Machine-learning estimates, not calculations

- Ti3Al(0001) [P6_3/mmc] grown on MoP(0001) [P-6m2]: surrogate r2SCAN+rVV10 work of interfacial separation 5.17 J m-2
- MoO2(−101)/Rh(001) interface: surrogate r2SCAN+rVV10 (remark: this method has passed no lab check, and failed one on pairs that react) work of separation (WoS) 2.24 J m-2
- Fd-3m Ti2C(100) on Pm-3m VRh3(100): surrogate r2SCAN+rVV10 work of interfacial separation 4.42 J m-2
- Au(100) [Fm-3m] grown on Ca3SiO(100) [Pnma]: surrogate r2SCAN+rVV10 (remark: this method failed a lab check: work of separation) work of interfacial separation 2.05 J m-2
- BaNb2O6(010) [C222_1] grown on GeF2(100) [P2_12_12_1]: surrogate r2SCAN+rVV10 work of interfacial separation 0.65 J m-2
- I4/mcm Ta2Si(112) on Pm-3m PrB6(111): surrogate r2SCAN+rVV10 work of interfacial separation 3.27 J m-2
- Co2B(110) [I4/mcm] grown on SrIn2P2(0001) [P6_3/mmc]: surrogate r2SCAN+rVV10 (remark: this method failed a lab check: work of separation) work of interfacial separation 3.55 J m-2
- InTe(100) [Fm-3m] grown on GeTe(110) [Fm-3m]: surrogate r2SCAN+rVV10 (remark: this method failed a lab check: work of separation) work of interfacial separation 0.49 J m-2